Predictions of a model fitted to DFT for materials that may not exist (not calculations)

ML-DFT-r2SCAN run on SrHfGe2O7 (space group C2) finished: electronic permittivity = 3.40
ML-DFT-r2SCAN run on LiAl2VN4 (space group I4/mmm) finished: electronic permittivity = 9.8
ML-DFT-r2SCAN run on Ba2YVO6 (space group P21/c) finished: electronic permittivity = 5.42
ML-DFT-r2SCAN run on C10H8O2 (space group P-1) finished: electronic permittivity by r2SCAN = 3.14
ML-DFT-r2SCAN run on Fe6PtO8 (space group Fm-3m) finished: electronic permittivity = 7.49
ML-DFT-HSE06 run on Cs6Hg9Te8Se4 (space group P21) finished: electronic permittivity = 6.36
ML-DFT-r2SCAN run on MgSc2Po4 (space group Fd-3m) finished: electronic permittivity = 10.3
ML-DFT-HSE06 run on K2W3O10 (space group C2/c) finished: electronic permittivity = 3.38
ML-DFT-HSE06 run on Cs2Rb2LiAgBr6 (space group P21/m) finished: electronic permittivity = 2.71
ML-DFT-r2SCAN run on Al2Hf3Si2O13 (space group P31m) finished: electronic permittivity by r2SCAN = 3.41
ML-DFT-r2SCAN run on Al2Ge6Au2Se13 (space group P-31m) finished: electronic permittivity = 9.1
ML-r2SCAN+U and HSE06 run on SrInAlO4 (space group Pnma) finished: electronic permittivity = 3.35
ML-DFT-r2SCAN run on ClMgInSiAs (space group P3m1) finished: electronic permittivity by r2SCAN = 7.91
ML-HSE06, on the structure from r2SCAN+U run on La4InGa7Bi4O24 (space group P1) finished: electronic permittivity = 4.74
ML-DFT-r2SCAN run on Ba9Si2Au2O16 (space group C2/c) finished: electronic permittivity by r2SCAN = 3.91
ML-PBEsol+U, on the structure from r2SCAN+rVV10 run on Rb2MnSnTe4 (space group P1) finished: electronic permittivity = 6.39